Estimated by a model fitted to DFT

Pt(111) (Fm-3m)/Nb5Ge3(110) (I4/mcm) interface / ML-r2SCAN+rVV10 / work of separation 5.27 J/m²